Estimates from a network trained on simulations for materials that may not exist (not simulated directly)

With ML-r²SCAN, we obtain for CaMg2 on GaN(0001) an interfacial energy of 0.35 J/m2.
Calculations on a Ru(0001)/Ca-terminated CaTiO3(010) stack with ML-r2SCAN+rVV10 (remark: this method failed a lab check) yield an interfacial cleavage energy of 1.14 J/m2.
With ML-r²SCAN, we obtain for LaSc4Sn5 in No. 123 a modulus of rigidity (G) of 25.3 GPa.
Calculations on non-crystalline hafnium barium zirconium oxide (Ba/(Hf+Ba+Zr) = 0.21, Zr/(Hf+Ba+Zr) = 0.1) with ML-r2SCAN with HSE06's shift (remark: a learned potential made the glass; this method failed a lab check) yield a predicted Tauc-plot optical bandgap of 5.45 eV.
Calculations on amorphous Pr0.9Ge0.1O1.55 on GaN with ML-r2SCAN with hybrid band edges (remark: a learned potential made the glass; this method failed a lab check; 4f levels left out) yield a conduction band lineup (Pr0.9Ge0.1O1.55 measured from GaN) of 1.54 eV.
With ML-r2SCAN+rVV10, we obtain for one arsenic and one antimony atom with their lattice sites swapped in ordered InSb0.125As0.875 in No. 216 (charge: 0) a formation energy of a close antisite pair of -0.22 eV.
With ML-r²SCAN, we obtain for BaCa2O8P2 in No. 148 (temp. 300 K) a phonon thermal conductivity of the isotopically pure crystal of 2.18 W m⁻¹ K⁻¹.
Calculations on non-crystalline aluminum zirconium hafnium oxide (Zr/(Al+Zr+Hf) = 0.3, Hf/(Al+Zr+Hf) = 0.22) with ML-r²SCAN (remark: a learned potential made the glass) yield a static relative permittivity εr of 15.6.
With ML-r²SCAN, we obtain for Ac3CeH4N2 in No. 8 a room-temperature resistivity of 60 μΩ·cm.
With ML-HSE06, we obtain for BiIn17O36Sc6 in No. 1 a predicted E_gap of 2.78 eV.
With ML-r²SCAN, we obtain for Co3K2S4 in No. 72 a modulus of rigidity (G) of 19.5 GPa.
Calculations on As4La3S2Y3 in No. 2 with ML-r2SCAN, quasi-harmonic to first order yield an average linear CTE at 300 K (r2SCAN) of 10.0 ppm/°C.